Learned estimates of DFT results.

[ML-r2SCAN+rVV10] glassy As₄₀Sb₉Se₄₅Si₆ (remark: a learned potential made the glass): mean number of nearest neighbours = 3
[ML-r2SCAN] glassy B₁₃Fe₅₂P₁₉Te₁₆ (remark: a learned potential made the glass): mean number of nearest neighbours = 9
[ML-r2SCAN+rVV10] amorphous C92B8 at 2.592 g/cm³ (remark: a learned potential made the glass; the potential biases the coordination): mean number of nearest neighbours = 3
[ML-r2SCAN] melt-quenched amorphous Co₅₅Hf₁₃Ta₃₂ (remark: a learned potential made the glass): mean number of nearest neighbours = 12
[ML-r2SCAN+rVV10] amorphous Ge30As25S45 (remark: a learned potential made the glass): mean number of nearest neighbours = 3
[ML-r2SCAN+rVV10] glassy C₆₇H₂₇Zr₆ (ρ = 2.536 g/cm³) (remark: a learned potential made the glass; the potential biases the coordination): mean number of nearest neighbours = 4
[ML-r2SCAN+rVV10] glassy Ga₅Se₂₆Te₆₉ (remark: a learned potential made the glass): mean number of nearest neighbours = 2
[ML-r2SCAN] melt-quenched amorphous Co₅₄Nb₁₉Ni₂₇ (remark: a learned potential made the glass): mean number of nearest neighbours = 12
[ML-r2SCAN] melt-quenched amorphous Fe₇₃Sc₁₁Ti₁₆ (remark: a learned potential made the glass): mean number of nearest neighbours = 13
[ML-r2SCAN] melt-quenched amorphous La₁₇Mo₆₅Ti₁₈ (remark: a learned potential made the glass): mean number of nearest neighbours = 12
[ML-r2SCAN] melt-quenched amorphous Hf₁₇Mo₆₇Si₁₆ (remark: a learned potential made the glass): mean number of nearest neighbours = 13
[ML-r2SCAN+rVV10] amorphous Sc32Sb10Te58 (remark: a learned potential made the glass): mean number of nearest neighbours = 4
[ML-r2SCAN+rVV10] amorphous In6Sn6S88 (remark: a learned potential made the glass): mean number of nearest neighbours = 2
[ML-r2SCAN+rVV10] glassy In₉Te₉₁ (remark: a learned potential made the glass): mean number of nearest neighbours = 3
[ML-r2SCAN+rVV10] glassy Si–N–H (20 at.% Si, 49 at.% N and 31 at.% H, ρ = 1.985 g/cm³) (remark: a learned potential made the glass; the potential biases the coordination): mean number of nearest neighbours = 4
[ML-r2SCAN+rVV10] glassy C–H (97 at.% C and 3 at.% H, ρ = 3.152 g/cm³) (remark: a learned potential made the glass; the potential biases the coordination): mean number of nearest neighbours = 4